ML-r²SCAN gives Hf6CoNi6Te5Se3 (P2/m) a B0 of 46.3 GPa.
ML-r2SCAN+rVV10 predicts that glassy SnHfSiWOx (Sn:Hf:Si:W = 38:29:25:8) (remark: a learned potential made the glass) has a density of 6.18 g/cm3.
ML-r²SCAN gives a dilute Bi impurity in Ag (Pm-3n) a solution energy relative to the elemental solute of 0.50 eV.
ML-r2SCAN+rVV10 gives Au4PCl (C2/m) a predicted band gap of 0.00 eV.
ML-GGA-PBEsol gives the (130) surface of Ta3Be6Ge (Cmmm) a work function of 4.60 eV.
ML-r2SCAN+rVV10 predicts that a (101)-oriented surface of Sc3CdAs4 (I-42m) has a work function of 4.64 eV.
ML-RPBE predicts that the (100) surface of Ni3Cu2 (P4/mmm) has a RPBE adsorption energy of OH of -0.20 eV.
ML-r²SCAN gives Mg6Al2GaCu3Si3Ru9 (Amm2) a G-modulus of 84 GPa.
ML-r2SCAN+rVV10 gives AgTiZn2Se4 (I-42m) (at 300 K) a lattice thermal conductivity κ_pure of isotopically pure material of 1.84 W/(m K).
ML-r²SCAN predicts that a (0001)-oriented surface of Zr3Al4C6 (R-3m) has a work function of 4.25 eV.
ML-r²SCAN gives a (101)-oriented surface of InBiO3 (Pnma) a surface energy σ of 0.82 J m-2.
ML-r2SCAN+rVV10 gives a (001)-oriented surface of KCd3Hf2Nb2O12 (P4/mmm) a surface energy σ of 0.97 J m-2.
ML-r2SCAN+rVV10 on a learned potential's paths predicts that Mg hopping between interstitial positions in ordered Mg0.5Cd0.5Te (R3m) (ion charge: 2, path: the easiest) has a migration energy of 0.66 eV.
ML-r2SCAN+rVV10 with HSE06 band edges gives the RbTmO2(0001)/KLuS2(0001) heterojunction (remark: 4f levels left out) a valence band offset of RbTmO2 with respect to KLuS2 of -0.57 eV.
ML-r2SCAN with hybrid band edges predicts that the SiGe–a-Y0.9Hf0.1O1.55 interface (remark: a learned potential made the glass; this method failed a lab check) has an electron barrier height of 1.96 eV.
ML-r²SCAN gives BaCa2GeAsN5 (P-3m1) (remark: without LO-TO splitting) a highest-frequency Γ mode without LO–TO splitting of 901 cm-1.